Estimated by a model fitted to DFT

Compound  Theory  Remark  Work of separation [J/m²]
tellurium dioxide (110)/thorium dioxide (111) junction  estimated r2SCAN+rVV10  -  0.6
zinc germanium arsenide (110)/platinum dioxide (100) junction  estimated r2SCAN+rVV10  -  2.19
antimony telluride (0001)/aluminum carbide (0001) junction  estimated r2SCAN+rVV10  -  0.38
HfMo<sub>2</sub>(110)/TmAu(110) junction  estimated r2SCAN+rVV10  -  3.21
aluminum(111)/zirconium carbide (001) (rock salt structure) interface  estimated r2SCAN+rVV10  this method has passed no lab check, and failed one on pairs that react  2.18
tungsten disilicide (110)/tantalum(111) junction  estimated r2SCAN+rVV10  -  4.61
silver(110)/platinum manganese (001) junction  estimated r2SCAN+rVV10  -  2.77
tantalum diboride (10-11)/LuPd(111) junction  estimated r2SCAN+rVV10  -  2.75
barium tungstate (001)/magnesium germanium phosphide (001) junction  estimated r2SCAN+rVV10  -  0.84
molybdenum digermanide (101)/V<sub>3</sub>Ge(100) junction  estimated r2SCAN+rVV10  -  3.75
dirhodium phosphide (110)/silver gallium selenide (101) junction  estimated r2SCAN+rVV10  this method failed a lab check: work of separation  1.27
P4/mmm TiAl(110) on P63/mmc Ti(0001)  estimated r2SCAN+rVV10  -  3.86
beryllium telluride (111)B/magnesium germanide (111) junction  estimated r2SCAN+rVV10  -  0.9
silver subfluoride (01-11)/KErS<sub>2</sub>(10-14) junction  estimated r2SCAN+rVV10  this method failed a lab check: work of separation  0.9
P63mc MoN(10-10) on Cmcm HfSi2(010)  estimated r2SCAN+rVV10  -  3.23
Zr<sub>3</sub>Te(100)/iron(II,III) oxide (100) junction  estimated r2SCAN+rVV10  -  2.74
tungsten disilicide (001)/magnesium bromide (0001) junction  estimated r2SCAN+rVV10  this method failed a lab check: work of separation  0.28
P4/mbm Hf3Ge2(111) on P6322 Ni3N(0001)  estimated r2SCAN+rVV10  -  4.58
PdCoO<sub>2</sub>(0001)/barium orthovanadate (0001) junction  estimated r2SCAN+rVV10  this method failed a lab check: work of separation  1.31
Ca(001) on ZrO2(111) (baddeleyite structure)  estimated r2SCAN+rVV10  this method failed a lab check: a work of adhesion's change between two substrates  1.13
Fd-3m YIr2(100) on Fd-3m MgCu2(100)  estimated r2SCAN+rVV10  -  2.97
platinum(001)/Ta-ended tantalum nitride (10−11) (tungsten carbide structure) interface  estimated r2SCAN+rVV10  this method has passed no lab check, and failed one on pairs that react  5.76
LaPb<sub>3</sub>(110)/potassium tantalate (110) junction  estimated r2SCAN+rVV10  this method failed a lab check: work of separation  1.42
ruthenium diboride (100)/SrZn<sub>2</sub>P<sub>2</sub>(0001) junction  estimated r2SCAN+rVV10  this method failed a lab check: work of separation  1.72